These calculated values have been blurred a little, so none is exact

wurtzite gallium nitride, V(Ga)–Si(Ga) pair; approximate HSE06; binding energy (positive if they attract) (Fermi level at the valence band's top) -0.17 eV
HfZrO4 (Pc), Al on Hf's site next to F on O's site, an ordered alloy; approximate HSE06; binding energy (positive if they attract) (between neutral defects) 5.1 eV
alpha-quartz silica (P3221, #154), C(O)–B(Si) pair; approximate HSE06; binding energy (positive if they attract) (between neutral defects) 3.42 eV
monoclinic hafnium oxide (P21/c, #14), Li(i)–Si(Hf) pair; approximate HSE06 (remark: some electrons of Si_Hf(-2) may be the host's own); binding energy (positive if they attract) (Si_Hf(-2) + Li_i(+1) → Si_Hf–Li_i(-1)) 2.38 eV
h-boron nitride, C(N)–B(N) pair; approximate HSE06; binding energy (positive if they attract) (B_N(-1) + C_N(-1) → B_N–C_N(-2)) -1.32 eV